formula & functional & mass density [g/cc] \\
\hline
a-Ga9Ge49Te11S31 (at.%) & an ML model of a learned potential & 4.27 \\
a-Ga4Ge15Se8S73 (at.%) & an ML model of a learned potential & 2.48 \\
a-MgO–Al2O3–Ta2O5 (67.5 mol% MgO, 27.8 mol% Al2O3, 4.6 mol% Ta2O5) & an ML model of a learned potential & 3.53 \\
a-Ge17As21Se43S19 (at.%) & an ML model of a learned potential & 3.70 \\
amorphous As58Al42 oxynitride with 33% N & an ML model of a learned potential & 3.77 \\
amorphous Si54Y37Ta9 oxynitride with 21% N & an ML model of a learned potential & 4.21 \\
a-Ga0.61Al0.39O0.85N0.44 & an ML model of a learned potential & 3.88 \\
a-Si0.77Sr0.14Y0.09O1.1N0.47 & an ML model of a learned potential & 3.12 \\